Estimates for ideal, clean interfaces

When Pnma NiSi(111) on I-42d AgInTe2(110) is calculated with surrogate r2SCAN+rVV10 (remark: this method failed a lab check: work of separation), the work of separation is 1.5 J m-2. We ran surrogate r2SCAN+rVV10 on a P2/c GdTaO4(001)/Pa-3 FeS2(100) junction and found that its work of separation is 1.7 J m-2. When a Fm-3m Cu(100)/P-6m2 WN(10-10) junction is calculated with surrogate r2SCAN+rVV10, the work of separation is 2.2 J m-2. We ran surrogate r2SCAN+rVV10 on P63/mmc MnBi(10-10) on Fm-3m Co(100) and found that its work of separation is 2.6 J m-2. When Fd-3m YIr2(111) on Pnnm RuAs2(010) is calculated with surrogate r2SCAN+rVV10 (remark: this method failed a lab check: work of separation), the work of separation is 3 J m-2.